Machine-learning estimates, not calculations

At the ML-predicted HSE06 hybrid DFT level, the complex formed by lanthanum on the indium site and a gallium-site vacancy (LaIn–VGa) in InGaZnO4 (space group P2/m, monoclinic) (ordered alloy phase) shows a pair binding energy (energy cost of separating the pair) for neutral defects of 0.5 eV. At the ML-predicted HSE06 hybrid DFT level, the complex formed by boron on the carbon site and a cobalt interstitial (B_C–Co_i) in 3C-SiC (remark: shallow levels aren't counted) shows a (2+/1+) defect level above the top of the valence band of 0.26 eV. According to ML-HSE06 hybrid DFT, the complex formed by molybdenum on the tungsten site and zirconium on the tungsten site (MoW–ZrW) in 2H-WS2 (remark: shallow levels aren't counted) has a (1-/2-) defect level above the top of the valence band of 0.56 eV. According to ML-HSE06 hybrid DFT, the complex formed by strontium on the hafnium site and an iron interstitial (Sr_Hf–Fe_i) in o-HfO2 (space group Pca21, orthorhombic) (remark: shallow levels aren't counted) has a (2+/1+) defect level above the top of the valence band of 1.31 eV. At the ML-HSE06 hybrid DFT level, the complex formed by gallium on the silicon site and strontium on the silicon site (GaSi–SrSi) in quartz (SiO2) (space group P3221, trigonal) shows a pair binding energy (energy cost of separating the pair) for Fermi energy at the valence band edge of 1.27 eV. At the estimated HSE06 hybrid DFT level, B on Mg's site next to La on Mg's site in MgO (space group Fm-3m) shows a pair binding energy (energy cost of separating the pair) for B_Mg¹⁻ + La_Mg¹⁺ → (B_Mg-La_Mg)⁰ of 1.2 eV. According to ML-predicted HSE06 hybrid DFT, the complex formed by tantalum on the yttrium site and tungsten on the yttrium site (TaY–WY) in cubic Y2O3 has a pair binding energy (energy cost of separating the pair) for Ta_Y⁰ + W_Y¹⁻ → (Ta_Y-W_Y)¹⁻ of 1.05 eV. According to estimated HSE06 hybrid DFT, the complex formed by a carbon interstitial and a manganese interstitial (C_i–Mn_i) in Si-I has a pair binding energy (energy cost of separating the pair) for C_i⁰ + Mn_i⁰ → (C_i-Mn_i)⁰ of 2.25 eV. At the surrogate HSE06 hybrid DFT level, the complex formed by arsenic on the oxygen site and silicon on the oxygen site (AsO–SiO) in wurtzite ZnO (space group P63mc, hexagonal) shows a pair binding energy (energy cost of separating the pair) for As_O¹⁺ + Si_O⁰ → (As_O-Si_O)¹⁺ of 1.99 eV. At the ML-predicted HSE06 hybrid DFT level, the complex formed by beryllium on the boron site and a copper interstitial (Be_B–Cu_i) in hexagonal BN shows a pair binding energy (energy cost of separating the pair) for Fermi energy at the valence band edge of 2.26 eV. According to estimated HSE06 hybrid DFT, the complex formed by calcium on the aluminum site and zinc on the aluminum site (CaAl–ZnAl) in alpha-Al2O3 (space group R-3c, rhombohedral) (remark: shallow levels aren't counted) has a (1+/0) defect level above the top of the valence band of 0.67 eV. According to estimated HSE06 hybrid DFT, the complex formed by zinc on the tungsten site and a lithium interstitial (Zn_W–Li_i) in 2H-WSe2 has a pair binding energy (energy cost of separating the pair) for Zn_W¹⁻ + Li_i¹⁺ → (Zn_W-Li_i)⁰ of 0.63 eV. According to ML-predicted HSE06 hybrid DFT, the complex formed by hafnium on the zirconium site and potassium on the zirconium site (HfZr–KZr) in baddeleyite (ZrO2) has a pair binding energy (energy cost of separating the pair) for Hf_Zr⁰ + K_Zr¹⁻ → (Hf_Zr-K_Zr)¹⁻ of 0.08 eV. According to ML-estimated HSE06 hybrid DFT, the complex formed by zinc on the aluminum site and a sodium interstitial (Zn_Al–Na_i) in wurtzite AlN (remark: shallow levels aren't counted) has a (1+/0) defect level above the top of the valence band of 0.34 eV. At the ML-HSE06 hybrid DFT level, the complex formed by antisite phosphorus on the indium sublattice and a chlorine interstitial (P_In–Cl_i) in zinc-blende InP shows a pair binding energy (energy cost of separating the pair) for P_In²⁺ + Cl_i⁰ → (P_In-Cl_i)²⁺ of 0.74 eV. At the ML-HSE06 hybrid DFT level, the complex formed by potassium on the calcium site and lithium on the calcium site (KCa–LiCa) in fluorite CaF2 (remark: shallow levels aren't counted) shows a (0/1-) defect level below the bottom of the conduction band of 7.79 eV. At the ML-estimated HSE06 hybrid DFT level, the complex formed by lanthanum on the zirconium site and a manganese interstitial (La_Zr–Mn_i) in HfZrO4 (space group Pc, monoclinic) (ordered alloy phase) (remark: shallow levels aren't counted) shows a (2+/1+) defect level below the bottom of the conduction band of 3.28 eV. At the estimated HSE06 hybrid DFT level, Y on Ga's site next to interstitial Cr in wurtzite GaN (space group P63mc) shows a pair binding energy (energy cost of separating the pair) for Y_Ga⁰ + Cr_i⁰ → (Y_Ga-Cr_i)⁰ of 0.32 eV. According to ML-HSE06 hybrid DFT, S on C's site next to Te on C's site in C (space group Fd-3m) has a pair binding energy (energy cost of separating the pair) for Fermi energy at the conduction band edge of 3.49 eV. At the ML-estimated r2SCAN meta-GGA level, antimony hopping between interstitial positions in β-Ga2O3 (singly negative) shows a migration barrier of 0.55 eV. At the surrogate r2SCAN meta-GGA level, germanium-vacancy-assisted migration of germanium-site hydrogen in diamond-cubic Ge (singly negative) shows a migration barrier of 1.43 eV. At the ML-HSE06 hybrid DFT level, the complex formed by gallium on the tin site and a copper interstitial (Ga_Sn–Cu_i) in rutile SnO2 shows a pair binding energy (energy cost of separating the pair) for neutral defects of 3.06 eV. At the surrogate HSE06 hybrid DFT level, the complex formed by phosphorus on the silicon site and a potassium interstitial (P_Si–K_i) in β-Si3N4 (remark: shallow levels aren't counted) shows a (2-/4-) defect level above the top of the valence band of 5.72 eV. At the surrogate HSE06 hybrid DFT level, the complex formed by lanthanum on the silicon site and phosphorus on the germanium site (LaSi–PGe) in zinc-blende SiGe (ordered alloy phase) (remark: shallow levels aren't counted) shows a (1+/0) defect level above the top of the valence band of 0.13 eV.